# Predictions of a model fitted to DFT

Y3SiSe2 (Immm, no. 71) / ML-r2SCAN+rVV10 / ε″(633 nm) 7.8
Fe4Al3Si (P-1) / ML-r²SCAN / ε″(633 nm) 18.8
Sc6Si2TeSe3 (C2/m) / ML-r²SCAN / ε″(633 nm) 12.2
ordered ZnIn0.5Ga0.5 (P21/m, no. 11) / ML-r²SCAN / ε″(633 nm) 32.5
TiMn2Si2 (Amm2, no. 38) / ML-r²SCAN / ε″(633 nm) 22.0
YHfRh2 (Cmcm) / ML-r²SCAN / ε″(633 nm) 14.8
HfMn3Ga2Ni5 (P1, no. 1) / ML-r²SCAN / ε″(633 nm) 20.5
Ac2Y2In2O (Pbcn) / ML-r²SCAN / ε″(633 nm) 17.1
CaLa2Hf6 (Imm2, no. 44) / ML-r²SCAN / ε″(633 nm) 23.5
Ti6Mn5Ru (Immm, no. 71) / ML-r²SCAN / ε″(633 nm) 18.3
Y6SnS8 (I4/mmm, no. 139) / ML-r²SCAN / ε″(633 nm) 2.4
Ni6Ir (Cmcm, no. 63) / ML-r²SCAN / ε″(633 nm) 27.8
UNi4In (F-43m, no. 216) / ML-r²SCAN / ε″(633 nm) 22.9
BaPd2Ga (Pmmn, no. 59) / ML-r²SCAN / ε″(633 nm) 12.0
ScHfMo2O (P4/mmm) / ML-r²SCAN / ε″(633 nm) 22.5
Sr3MgCu11Si2 (P21/c, no. 14) / ML-r²SCAN / ε″(633 nm) 13.1